Learned estimates of DFT results for materials that may not exist (not simulated directly):

According to ML-r2SCAN+rVV10, hexagonal Pr(0001) with a cubic SrTiO3(110) overlayer (remark: this method failed a lab check) has a work of separation of 2.25 J/m².

At the ML-r2SCAN+rVV10 level, orthorhombic InS(010) with a cubic Pd(110) overlayer (remark: this method failed a lab check) shows a work of separation of 2.48 J/m².

At the ML-r2SCAN+rVV10 level, orthorhombic CaTi2O4(001) with an orthorhombic ZrSi2(010) overlayer (remark: this method failed a lab check) shows a work of separation of 2.33 J/m².

According to ML-r2SCAN+rVV10, P-4m2 AlInAs2(001) [zincblende (100)] on P-3m1 Nd2O2Se(01-11) (remark: this method failed a lab check) has a work of separation of 0.75 J/m².

At the ML-r2SCAN+rVV10 level, cubic ZnRh2O4(111) with a hexagonal PtSb(10-10) overlayer (remark: this method failed a lab check) shows a work of separation of 1.90 J/m².

According to ML-r2SCAN+rVV10, cubic InP(110) with a cubic MgTe2(100) overlayer (remark: this method failed a lab check) has a work of separation of 0.58 J/m².

According to ML-r2SCAN+rVV10, Im-3m Ta(110) on Fd-3m CoAl2O4(110) (remark: this method failed a lab check) has a work of separation of 2.40 J/m².

According to ML-r2SCAN+rVV10, Fm-3m MgO(100) on Fm-3m CeO2(110) (remark: this method failed a lab check) has a work of separation of 0.91 J/m².

At the ML-r2SCAN+rVV10 level, cubic La2O3(110) with an orthorhombic BaSiO3(001) overlayer (remark: this method failed a lab check) shows a work of separation of 1.05 J/m².

According to ML-r2SCAN+rVV10, cubic NbFeSb(100) with a monoclinic Ca3WO6(001) overlayer, coincidence cell 2 (remark: this method failed a lab check) has a work of separation of 1.90 J/m².

At the ML-r2SCAN+rVV10 level, SrPtS3(011) (Cmcm) with a cubic LaPd3(111) overlayer (remark: this method failed a lab check) shows a work of separation of 1.88 J/m².

According to ML-r2SCAN+rVV10, cubic Y2Ti2O7(110) with a tetragonal MgF2(100) overlayer (remark: this method failed a lab check) has a work of separation of 0.72 J/m².

At the ML-r2SCAN+rVV10 level, rhombohedral Ba2NF(10-14) with a rhombohedral AgScO2(11-20) overlayer, coincidence cell 2 (remark: this method failed a lab check) shows a work of separation of 1.41 J/m².

At the ML-r2SCAN+rVV10 level, tetragonal Ba2ZnN2(001) with a hexagonal Hf5Si3(10-10) overlayer (remark: this method failed a lab check) shows a work of separation of 2.30 J/m².

At the ML-r2SCAN+rVV10 level, orthorhombic Sb2Se3(101) with a monoclinic Ni3Sn4(20-1) overlayer (remark: this method failed a lab check) shows a work of separation of 0.93 J/m².

At the ML-r2SCAN+rVV10 level, R-3m KLaO2(0001) on P4/nmm AcOCl(001) (remark: this method failed a lab check) shows a work of separation of 0.15 J/m².

At the ML-r2SCAN+rVV10 level, orthorhombic PbZrO3(001) with an orthorhombic Nb3B4(001) overlayer (remark: this method failed a lab check) shows a work of separation of 2.62 J/m².

At the ML-r2SCAN+rVV10 level, hexagonal Tl(0001) with a rhombohedral Zn2SiO4(11-20) overlayer (remark: this method failed a lab check) shows a work of separation of 0.99 J/m².

At the ML-r2SCAN+rVV10 level, rhombohedral Sr3V2O8(0001) with a cubic SrTe(100) overlayer (remark: this method failed a lab check) shows a work of separation of 0.54 J/m².

According to ML-r2SCAN+rVV10, monoclinic ZrSe3(001) with a cubic Yb(110) overlayer (remark: this method failed a lab check) has a work of separation of 2.59 J/m².

At the ML-r2SCAN+rVV10 level, tetragonal CuAlTe2(110) with a tetragonal IrO2(100) overlayer (remark: this method failed a lab check) shows a work of separation of 1.90 J/m².

At the ML-r2SCAN+rVV10 level, cubic BP(110) with a rhombohedral Ni3S2(10-11) overlayer, coincidence cell 3 (remark: this method failed a lab check) shows a work of separation of 1.33 J/m².

At the ML-r2SCAN+rVV10 level, Fm-3m VN(100) on I-42d CuBS2(110) (remark: this method failed a lab check) shows a work of separation of 0.62 J/m².

According to ML-r2SCAN+rVV10, SiO2(001) (P4_12_12) with a tetragonal Zr2Ni(211) overlayer (remark: this method failed a lab check) has a work of separation of 3.06 J/m².